# A fitted model's guesses for real and hypothetical materials

Sc3CuRh (Cmcm)
functional: ML-DFT (r2SCAN)
shear modulus: 41.4 GPa

H₂BaGa₂O₂N₂ (#84)
functional: ML-DFT (r2SCAN)
predicted band gap: 3.25 eV

BaCuSi2 (Pmmn), (010) surface
functional: ML-DFT (r2SCAN)
surface energy: 0.78 J/m2

Pd₆CrSc (#123)
functional: ML-DFT (r2SCAN)
resistivity at 300 K: 31.5 μΩ cm